Machine-learning estimates, not calculations

zinc-blende ZnTe, Re_int with charge +3 | ML-predicted r2SCAN | diffusion barrier 1.35 eV
CaF2 (space group Fm-3m), Ag substituting for Ca next to a N interstitial | ML-HSE06 | defect-pair binding energy for Ag_Ca(-1) + N_i(-1) → Ag_Ca–N_i(-2) -0.1 eV
WSe2 (space group P63/mmc), S migration by the interstitial mechanism, bulk 2H, charge +1 | ML-estimated HSE06 | kinetic barrier to long-range diffusion 1.14 eV
rock-salt MgO, In_Mg substitution next to S on the O site | estimated HSE06 (remark: shallow levels aren't counted) | transition level for +1/0 relative to the VBM 5.91 eV